B86Y14 glass was studied in ML-DFT-r2SCAN (remark: a learned potential made the glass), where its mass density equals 4.7 g cm⁻³.

Within ML-r2SCAN+rVV10, Ge43S14Sn4Se39 glass (remark: a learned potential made the glass) is found to have a mass density of 4.5 g cm⁻³.

32.4Ga2O3-52.9ZnO-14.7In2O3 glass (mol%) was studied in ML-r2SCAN+rVV10 (remark: a learned potential made the glass), where its mass density equals 5.7 g cm⁻³.

Within ML-r2SCAN+rVV10, amorphous Al75Lu16La9 oxide (remark: a learned potential made the glass) is found to have a mass density of 4.6 g cm⁻³.

Within ML-r2SCAN+rVV10, amorphous Sb oxynitride with 52% N (remark: a learned potential made the glass) is found to have a mass density of 5.6 g cm⁻³.

Within ML-r2SCAN+rVV10, 33.6La2O3-22.7Al2O3-23.4SiO2-20.3HfO2 glass (mol%) (remark: a learned potential made the glass) is found to have a mass density of 5.4 g cm⁻³.

60.6ZnO-29In2O3-10.3GeO2 glass (mol%) was studied in ML-r2SCAN+rVV10 (remark: a learned potential made the glass), where its mass density equals 6.2 g cm⁻³.

Within ML-r2SCAN+rVV10, S26Ge13Te61 glass (remark: a learned potential made the glass) is found to have a mass density of 4.8 g cm⁻³.

85.1TiO2-14.9P2O5 glass (mol%) was studied in ML-r2SCAN+rVV10 (remark: a learned potential made the glass), where its mass density equals 3.4 g cm⁻³.

Ge19As18S34Te29 glass was studied in ML-r2SCAN+rVV10 (remark: a learned potential made the glass), where its mass density equals 4.2 g cm⁻³.

Within ML-r2SCAN+rVV10, Ge10Se83Te7 glass (remark: a learned potential made the glass) is found to have a mass density of 4.3 g cm⁻³.

Within ML-r2SCAN+rVV10, 64.5BaO-29Ga2O3-6.5ZnO glass (mol%) (remark: a learned potential made the glass) is found to have a mass density of 5.3 g cm⁻³.

Within ML-DFT-r2SCAN, non-crystalline Ti56Mo27Si13W4 (remark: a learned potential made the glass) is found to have a mass density of 6.6 g cm⁻³.

Within ML-r2SCAN+rVV10, 79.5ZrO2-20.5Ta2O5 glass (mol%) (remark: a learned potential made the glass) is found to have a mass density of 6.5 g cm⁻³.

Within ML-r2SCAN+rVV10, 70SiO2-11.1Al2O3-18.9HfO2 glass (mol%) (remark: a learned potential made the glass) is found to have a mass density of 3.4 g cm⁻³.

amorphous Ti54Al29B10Fe7 oxide was studied in ML-r2SCAN+rVV10 (remark: a learned potential made the glass), where its mass density equals 3.6 g cm⁻³.

Ge16Te51Se33 glass was studied in ML-r2SCAN+rVV10 (remark: a learned potential made the glass), where its mass density equals 5.0 g cm⁻³.

Within ML-r2SCAN+rVV10, amorphous Al62Si38 oxynitride with 33% N (remark: a learned potential made the glass) is found to have a mass density of 3.0 g cm⁻³.

Within ML-r2SCAN+rVV10, 55Sc2O3-45Al2O3 glass (mol%) (remark: a learned potential made the glass) is found to have a mass density of 3.5 g cm⁻³.

Within ML-r2SCAN+rVV10, 49.1GeO2-17Nb2O5-21.1TiO2-12.9TeO2 glass (mol%) (remark: a learned potential made the glass) is found to have a mass density of 4.2 g cm⁻³.

Sn30As26Te44 glass was studied in ML-r2SCAN+rVV10 (remark: a learned potential made the glass), where its mass density equals 5.8 g cm⁻³.

Ni38Fe19B32Si11 glass was studied in ML-DFT-r2SCAN (remark: a learned potential made the glass), where its mass density equals 7.0 g cm⁻³.

amorphous Mo90Hf10 oxide was studied in ML-r2SCAN+rVV10 (remark: a learned potential made the glass), where its mass density equals 4.9 g cm⁻³.

amorphous In52Ga22Sn18Zn8 oxide was studied in ML-r2SCAN+rVV10 (remark: a learned potential made the glass), where its mass density equals 6.5 g cm⁻³.